compound	symmetry	theory	estimated energy gap [eV]
CaFeGeF6	P42nm	ML-HSE06	4.08
Br1 Cl1 Cs1 H1	P-1	ML-HSE06	5.97
Ag1 Li1 O6 Sr2 Ti2	C2/m	ML-G0W0 with spin-orbit coupling	1.84
CuBe2GaTe4	I-42m	ML-GW (G0W0@r²SCAN)	1.74